Estimates for ideal, clean interfaces

According to ML-estimated r²SCAN+rVV10, a tetragonal NbPd3(101)/β-Co(100) junction has a work of separation of 4.7 J/m².
At the ML-estimated r²SCAN+rVV10 level, an orthorhombic Ru5Si3(110)/orthorhombic Sr2Nb2O7(010) junction (remark: this method failed a lab check: work of separation) shows a work of separation of 1.4 J/m².
According to ML-estimated r²SCAN+rVV10, Fd-3m ZnCr2O4(110) on Pnma LaYO3(100) has a work of separation of 2.7 J/m².
At the ML-estimated r²SCAN+rVV10 level, an orthorhombic Rh2S3(010)/cubic ScNiSb(110) junction shows a work of separation of 2.5 J/m².